Surrogate-model predictions

Q: What does estimated HSE06 give for Cu on Hf's site next to Sn on Hf's site in monoclinic HfO2?
A: The complex binding energy for total charge +1 is 0.19 eV.

Q: What does ML-predicted HSE06 give for the Fe-on-Ga substitution with N at an interstitial site as its nearest neighbour in monoclinic Ga2O3?
A: The binding energy (positive if they attract) (Fe_Ga(+1) + N_i(+2) → Fe_Ga–N_i(+3)) is -0.49 eV.